Estimates, from a fitted model

# ML-estimated Debye temperature Θ_D [kelvin]; ML-estimated total thermal conductivity [W/m·K]
CeCo2B2C: 500 10.4
V0.24Ta0.76: 252 25.7
PdTe2Y6: 214 2.80
Li2O4Zr (I4/mmm, no. 139): 541 3.20
V0.97Nb0.03: 374 27.6
Co5GeHg: 307 18.6
CrPTe (P-62m, no. 189): 281 4.17
Mn2.15Rh0.3Ir4.7B2: 309 11.7